Estimated by a model fitted to DFT

{"compound": "tetragonal Mo₃B₂ (100)/cubic AgCl (100) interface", "method": "ML-r2SCAN+rVV10", "remark": "this method failed a lab check: work of separation", "work of separation [J/m^2]": 2.43}
{"compound": "P63/mcm Ti5Si3(0001) on P-6m2 ZrTe(11-20)", "method": "ML-r2SCAN+rVV10", "work of separation [J/m^2]": 2.64}
{"compound": "Bi(0001) on Ni2B(112) (CuAl2 structure)", "method": "ML-r2SCAN+rVV10", "remark": "this method has passed no lab check, and failed one on pairs that react", "work of separation [J/m^2]": 1.86}
{"compound": "anti-Ruddlesden–Popper Ca₄Bi₂O (001)/cubic ZnSe (110) interface", "method": "ML-r2SCAN+rVV10", "work of separation [J/m^2]": 0.41}